About these data: all values are estimated by a machine-learned model of the named method and are neither calculated nor measured. Some random noise has been added.

Note on the Pt_Sr–Mo_Ti pair in tetragonal SrTiO3: Eb for neutral pair from neutral constituents (> 0 is attractive) with ML-HSE06 is about 2.5 eV.
Using ML-HSE06, we find that the E$_{bind}$ (energy cost of separating the pair) for neutral defects for antimony on the oxygen site complexed with the titanium self-interstitial in anatase (titanium dioxide) is 1.4 eV.
For the complex formed by Ag at an interstitial site and H at an interstitial site in tetragonal stannous oxide, we find the ML-HSE06 binding energy Eb (neutral defects, > 0 is attractive) to be 0.37 eV.
The ML-HSE06 binding energy Eb (energy cost of separating the pair) for neutral defects for Br on C's site next to Sc on Si's site in 4H-SiC (P63mc) is 3.8 eV.
Note on a defect pair of a Ba-on-Zr substitution and an O vacancy defect in HfZrO4 (#7, chemically ordered alloy): complex binding energy (energy released on pairing) for neutral defects with ML-HSE06 is 6.33 eV.
